Bi₄Ni₂Se₇Te in P1, #1; ML-r2SCAN+rVV10; m_e*: 0.87 mₑ
C₁₀H₆B₂N₄F₄ in C2/m, #12; ML-r2SCAN+rVV10; m_e*: 3.1 mₑ
CsMgInF6 in Imma; ML-r2SCAN; m_e*: 0.64 mₑ
HfO₈W₂ in C2/c, #15; ML-r2SCAN+rVV10; m_e*: 1.98 mₑ
CClGdN₂ in P2₁/m, #11; ML-r2SCAN; m_e*: 11.3 mₑ
K2Ag2SiTe4 in P2/c; ML-r2SCAN+rVV10; m_e*: 0.46 mₑ
Be₂F₅K in C2, #5; ML-r2SCAN; m_e*: 0.64 mₑ
Ba4LaNiH15 in R-3m; ML-r2SCAN; m_e*: 1.06 mₑ